Neural-network predictions for real and hypothetical materials (not calculations):

| Formula | Symmetry | System | Functional | Result |
|---|---|---|---|---|
| SrPt₃Si | C2/m | - | ML-r²SCAN | formation energy -0.91 eV per atom |
| Ca₃Rh₇Zn₂ | R-3m | neutral Rh vacancy (VRh), at the Rh-rich extreme | ML-r²SCAN | formation energy 1.26 eV |
| Y₃ScRu₄ | P4/mmm | - | ML-r²SCAN | shear modulus 52 GPa |
| Ti₄Si₈Ni₉Ir₂Rh | P4mm | - | ML-r²SCAN | formation energy -0.73 eV per atom |